Estimated by a model fitted to DFT

estimated HSE06 gives the O-C pair (O<sub>i</sub>–C<sub>O</sub>) in alpha-quartz SiO<sub>2</sub> (remark: shallow levels aren't counted) a transition level above valence band (+2/+1) of 1.81 eV.
ML-HSE06 predicts that Al on Ge's site next to O on Ge's site in diamond-cubic Ge in Fd-3m (remark: shallow levels aren't counted) has a transition level above valence band (+1/0) of 0.34 eV.
ML-predicted HSE06 gives the Li-Cu pair (Li<sub>i</sub>–Cu<sub>Hf</sub>) in monoclinic HfO<sub>2</sub> (remark: shallow levels aren't counted) a transition level above valence band (+1/0) of 0.61 eV.
estimated HSE06 gives Ti on Ga's site next to interstitial Li in zinc-blende GaAs in F-43m (remark: shallow levels aren't counted) a transition level above valence band (+2/+1) of 0.34 eV.
surrogate HSE06 predicts that C on O's site next to W on Sn's site in rutile SnO2 in P42/mnm (remark: shallow levels aren't counted) has a transition level above valence band (+4/+2) of 1.42 eV.
estimated HSE06 predicts that the C-Sn pair (C<sub>i</sub>–Sn<sub>La</sub>) in hexagonal La<sub>2</sub>O<sub>3</sub> in P-3m1 (remark: shallow levels aren't counted) has a transition level above valence band (+3/+1) of 2.93 eV.
ML-HSE06 predicts that the Ta-C pair (Ta<sub>Si</sub>–C<sub>O</sub>) in sinoite (Si<sub>2</sub>N<sub>2</sub>O) (remark: shallow levels aren't counted) has a transition level above valence band (0/-1) of 2.91 eV.
ML-estimated HSE06 gives the Y-Ti pair (Y<sub>Ga</sub>–Ti<sub>Ga</sub>) in beta-Ga<sub>2</sub>O<sub>3</sub> in C2/m (remark: shallow levels aren't counted) a transition level above valence band (+1/0) of 3.62 eV.
surrogate HSE06 predicts that the Mg-Fe pair (Mg<sub>Ti</sub>–Fe<sub>Ti</sub>) in anatase TiO<sub>2</sub> (remark: shallow levels aren't counted) has a transition level above valence band (0/-1) of 1.23 eV.
ML-HSE06 gives the F-Al pair (F<sub>Se</sub>–Al<sub>W</sub>) in 2H-WSe<sub>2</sub> in P6<sub>3</sub>/mmc (remark: shallow levels aren't counted) a transition level above valence band (-1/-2) of 0.77 eV.
ML-predicted HSE06 predicts that the F-F pair (F<sub>Te</sub>–F<sub>Te</sub>) in CdTe (remark: shallow levels aren't counted) has a transition level above valence band (+2/0) of 1.15 eV.
estimated HSE06 predicts that the P-C pair (P<sub>O</sub>–C<sub>Ge</sub>) in α-quartz GeO<sub>2</sub> (remark: shallow levels aren't counted) has a transition level above valence band (0/-1) of 3.79 eV.
estimated HSE06 predicts that the N-W pair (N<sub>i</sub>–W<sub>Zr</sub>) in monoclinic ZrO<sub>2</sub> in P2<sub>1</sub>/c (remark: shallow levels aren't counted) has a transition level above valence band (-1/-2) of 4.22 eV.
ML-estimated HSE06 predicts that the Ti-Cu pair (Ti<sub>W</sub>–Cu<sub>W</sub>) in 2H-WS<sub>2</sub> (remark: shallow levels aren't counted) has a transition level above valence band (-2/-3) of 1.26 eV.
estimated HSE06 predicts that the Zn-Sb pair (Zn<sub>Si</sub>–Sb<sub>Si</sub>) in Si (remark: shallow levels aren't counted) has a transition level above valence band (0/-1) of 0.29 eV.
surrogate HSE06 predicts that the Ge-Cu pair (Ge<sub>Si</sub>–Cu<sub>Si</sub>) in zircon (ZrSiO<sub>4</sub>) (remark: shallow levels aren't counted) has a transition level above valence band (+2/+1) of 0.04 eV.
ML-predicted HSE06 gives the N-Hf pair (N<sub>S</sub>–Hf<sub>Mo</sub>) in molybdenite (MoS<sub>2</sub>) in P6<sub>3</sub>/mmc (remark: shallow levels aren't counted) a transition level above valence band (0/-1) of 0.1 eV.
surrogate HSE06 gives the S-Mo pair (S<sub>O</sub>–Mo<sub>In</sub>) in c-In<sub>2</sub>O<sub>3</sub> (remark: shallow levels aren't counted) a transition level above valence band (+2/+1) of 2.11 eV.
ML-estimated HSE06 predicts that K on Hf's site next to Te on O's site in HfZrO4 in Pc (an ordered alloy) (remark: shallow levels aren't counted) has a transition level above valence band (-3/-4) of 5.55 eV.
ML-predicted HSE06 gives Ga on Al's site next to W on Al's site in wurtzite AlN in P63mc (remark: shallow levels aren't counted) a transition level above valence band (+3/+2) of 1.58 eV.
surrogate HSE06 predicts that the Sn-As pair (Sn<sub>Al</sub>–As<sub>O</sub>) in alpha-Al<sub>2</sub>O<sub>3</sub> (remark: shallow levels aren't counted) has a transition level above valence band (+1/0) of 2.85 eV.
ML-HSE06 gives the In-In pair (In<sub>B</sub>–In<sub>B</sub>) in hexagonal BN (remark: shallow levels aren't counted) a transition level above valence band (0/-1) of 4.68 eV.
estimated HSE06 gives the As-As pair (As<sub>In</sub>–As<sub>In</sub>) in InP (remark: shallow levels aren't counted) a transition level above valence band (+1/0) of 0.91 eV.
ML-HSE06 gives the N-K pair (N<sub>i</sub>–K<sub>Ga</sub>) in GaN (remark: shallow levels aren't counted) a transition level above valence band (+3/+2) of 0.11 eV.